Surrogate-model predictions (not simulated directly):

| compound | space group | theory | average volume per atom [Å3/atom] |
|---|---|---|---|
| monoclinic La4AuIS2 | P2/m | ML-r²SCAN | 29.3 |
| RuHSe | R-3m | ML-rev-vdW-DF2 | 13.5 |
| Tl2Te | Cmcm | ML-r2SCAN+rVV10 | 33.9 |
| cubic Rb2K2ZrPo4 | I-43m | ML-r²SCAN | 47.5 |
| hexagonal Ni-Co compound Ni3Co | P63/mmc | ML-OFR2 | 10.4 |
| cubic NbInCoPd4Au4 | F-43m | ML-r²SCAN | 16.5 |
| orthorhombic Sc-Au-Cu compound ScAuCu2 | Fmm2 | ML-r²SCAN | 15.4 |
| monoclinic Sc3O4F | C2/m | ML-r²SCAN | 11.9 |
| CsNaInBr5 | C2/c | ML-r2SCAN+rVV10 | 36.9 |
| orthorhombic Zr-Ru-Zn compound Zr3Ru3Zn | Cmcm | ML-r²SCAN | 17.7 |
| tetragonal K4NaCu2O4 (potassium sodium copper oxide) | P41212 | ML-r2SCAN+U | 18.4 |
| monoclinic GeP6C4 | P21 | ML-r²SCAN | 16.2 |
| orthorhombic Zr4ZnSi4C | Amm2 | ML-r²SCAN | 16.2 |
| monoclinic Sc-Ag-Al compound Sc3AgAl | C2/m | ML-r²SCAN | 21.1 |
| trigonal Mg-Sn-Ag compound MgSn4Ag7 | P-3m1 | ML-r²SCAN | 20.6 |
| cubic Al-In-Ag-Hg compound Al2In3Ag6Hg4 | Fd-3m | ML-GGA-PBEsol | 20.0 |
| monoclinic NiSe5 (nickel selenide) | P21/m | ML-r2SCAN+rVV10 | 22.3 |
| monoclinic Hg3As4O8 | P21/c | ML-r2SCAN+rVV10 | 17.6 |
| tetragonal Rb5AuO2Te | P4/mmm | ML-r2SCAN+rVV10 | 32.6 |
| monoclinic W-Ga-Pd compound WGa2Pd6 | C2/m | ML-r²SCAN | 14.8 |
| monoclinic Rh-Ir-Zn compound RhIr6Zn | C2/m | ML-r²SCAN | 14.0 |
| orthorhombic Zr-Ti-Ga compound Zr44TiGa90 | Cmmm | ML-r²SCAN | 17.9 |
| tetragonal CdGeAs2 | I-42d | ML-HSE | 25.4 |
| LiErNpS4 | Imma | ML-r2SCAN+rVV10 | 24.3 |
| TaO5 | P21/m | ML-rev-vdW-DF2 | 13.2 |
| monoclinic Mn-Ni compound MnNi5 | C2/m | ML-r²SCAN | 11.1 |
| tetragonal TlGaSe2 (thallium gallium selenide) | I-4m2 | ML-r2SCAN+rVV10 | 26.2 |
| tetragonal YSi2 (yttrium silicide) | I41/amd | ML-r²SCAN | 19.2 |
| orthorhombic InCo5Ag2Ge (indium cobalt silver germanide) | Pmm2 | ML-r²SCAN | 14.1 |
| orthorhombic NbCrO4 (niobium chromium oxide) | Imma | ML-r2SCAN+U | 11.8 |
| orthorhombic Rb2LiCuCl4 (rubidium lithium copper chloride) | Fddd | ML-r2SCAN+rVV10 | 25.9 |
| tetragonal Ba-Y-In-Au compound Ba6Y6In5Au4 | P4/mmm | ML-r²SCAN | 33.3 |